Estimates for ideal, clean interfaces

{"formula": "Fm-3m LaS(100) on P6/mmm HfB2(10-11)", "xc": "surrogate r2SCAN+rVV10", "ideal work of separation [J/m²]": 1.77}
{"formula": "niobium(110) on a pentamolybdenum trisilicide (101) substrate", "xc": "surrogate r2SCAN+rVV10", "ideal work of separation [J/m²]": 4.49}
{"formula": "Cu3Au(111) on NbN(110) (rock salt structure)", "xc": "surrogate r2SCAN+rVV10", "remark": "this method has passed no lab check, and failed one on pairs that react", "ideal work of separation [J/m²]": 2.85}
{"formula": "P6/mmm ThNi2(10-10) on Fm-3m Ir(100)", "xc": "surrogate r2SCAN+rVV10", "ideal work of separation [J/m²]": 5.17}
{"formula": "protactinium(101) on a silver copper sulfide (001) substrate", "xc": "surrogate r2SCAN+rVV10", "remark": "this method failed a lab check: work of separation", "ideal work of separation [J/m²]": 3.38}
{"formula": "Ir3Ge7(100) on a scandium digermanide (010) substrate", "xc": "surrogate r2SCAN+rVV10", "ideal work of separation [J/m²]": 2.62}
{"formula": "copper(110) on a lithium(111) substrate", "xc": "surrogate r2SCAN+rVV10", "ideal work of separation [J/m²]": 2.3}
{"formula": "molybdenum diboride (10-11) on a vanadium nitride (100) substrate", "xc": "surrogate r2SCAN+rVV10", "ideal work of separation [J/m²]": 2.75}
{"formula": "silicon triboride (100) on an aluminum antimonide (100) substrate", "xc": "surrogate r2SCAN+rVV10", "ideal work of separation [J/m²]": 2.6}
{"formula": "Ba4As2O(001) on a boron(01-12) substrate", "xc": "surrogate r2SCAN+rVV10", "ideal work of separation [J/m²]": 1.85}
{"formula": "copper aluminum disulfide (101) on a SiGe(110) substrate", "xc": "surrogate r2SCAN+rVV10", "ideal work of separation [J/m²]": 1.2}
{"formula": "I4/mmm Gd2BiO2(001) on I41/amd YSi2(101)", "xc": "surrogate r2SCAN+rVV10", "ideal work of separation [J/m²]": 2.04}
{"formula": "Ir4Si5(001) on a TiRu(100) substrate", "xc": "surrogate r2SCAN+rVV10", "ideal work of separation [J/m²]": 5.26}
{"formula": "iron diarsenide (101) on a ZrCoBi(100) substrate", "xc": "surrogate r2SCAN+rVV10", "ideal work of separation [J/m²]": 2.75}
{"formula": "BST50(100) [perovskite (110)] on a Si3Ge(110) [diamond structure (100)] substrate", "xc": "surrogate r2SCAN+rVV10", "ideal work of separation [J/m²]": 1.38}
{"formula": "HfMo2(111) on a zirconium dodecaboride (111) substrate", "xc": "surrogate r2SCAN+rVV10", "ideal work of separation [J/m²]": 7.84}
{"formula": "Fm-3m Pt(100) on P-62m TaN(11-20)", "xc": "surrogate r2SCAN+rVV10", "ideal work of separation [J/m²]": 2.65}
{"formula": "beryllium selenide (111)A on a cesium oxide (0001) substrate", "xc": "surrogate r2SCAN+rVV10", "ideal work of separation [J/m²]": 0.43}
{"formula": "copper germanium telluride (010) on a zirconium oxysulfide (100) substrate", "xc": "surrogate r2SCAN+rVV10", "remark": "this method failed a lab check: work of separation", "ideal work of separation [J/m²]": 0.78}
{"formula": "Fm-3m Ir2P(111) on R-3m KLaTe2(10-14)", "xc": "surrogate r2SCAN+rVV10", "remark": "this method failed a lab check: work of separation", "ideal work of separation [J/m²]": 1.34}
{"formula": "dimolybdenum nitride (100) on a thorium oxytelluride (001) substrate", "xc": "surrogate r2SCAN+rVV10", "remark": "this method failed a lab check: work of separation", "ideal work of separation [J/m²]": 1}
{"formula": "P63/m Nb3Se4(10-10) on F-43m BeS(110)", "xc": "surrogate r2SCAN+rVV10", "remark": "this method failed a lab check: work of separation", "ideal work of separation [J/m²]": 1.14}
{"formula": "R-3 CaPtF6(01-12) on P63/mmc WSe2(0001)", "xc": "surrogate r2SCAN+rVV10", "ideal work of separation [J/m²]": 0.23}
{"formula": "copper(110) on a zinc metasilicate (100) substrate", "xc": "surrogate r2SCAN+rVV10", "remark": "this method failed a lab check: work of separation", "ideal work of separation [J/m²]": 1.62}